Estimated by a model fitted to DFT

1. zinc telluride, interstitial Zr diffusion, charge state +2: ML-predicted DFT (r2SCAN) migration barrier 1.42 eV
2. SiC (F-43m), Cr migration by the interstitial mechanism, 3C, charge +3: ML-DFT (r2SCAN) migration barrier 3.2 eV
3. HfO2 (P21/c), W migration by the interstitial mechanism, monoclinic, charge +3: ML-hybrid DFT (HSE06) migration barrier 2.85 eV
4. TaN (P-6m2), Mn migration by the vacancy mechanism, WC-type, on N's site, paired with a vacancy of N: ML-predicted DFT (r2SCAN) migration barrier 4.8 eV
5. magnesium oxide, V_Mg-mediated Sn_Mg diffusion, charge state -2: surrogate DFT (r2SCAN) migration barrier 2.47 eV
6. α-quartz germania, interstitial Cr diffusion, charge state +4: estimated DFT (r2SCAN) migration barrier 1.04 eV
7. bixbyite yttria, interstitial B diffusion, charge state -1: ML-estimated hybrid DFT (HSE06) migration barrier 1.93 eV
8. ZnSe (F-43m), Cr migration by the interstitial mechanism, zinc-blende, charge 0: estimated DFT (r2SCAN) migration barrier 0.62 eV
9. orthorhombic nickel monosilicide, V_Si-mediated Cu_Si diffusion: ML-predicted DFT (r2SCAN) migration barrier 1.65 eV
10. monoclinic zirconium dioxide, interstitial Au diffusion, charge state +2: ML-predicted DFT (r2SCAN) migration barrier 3.01 eV
11. germanium, interstitial C diffusion, charge state +2: ML-estimated DFT (r2SCAN) migration barrier 0.67 eV
12. corundum aluminum oxide, interstitial Ge diffusion, charge state +2: ML-estimated DFT (r2SCAN) migration barrier 2.52 eV